formula  symmetry  method  result
Ta2MnFe  P4/mmm  ML-r2SCAN  ε_2 at 0.5 eV excluding the intraband (Drude) term 33
Si2Ge4Bi6O21  C2/m  ML-r2SCAN  B/G 1.9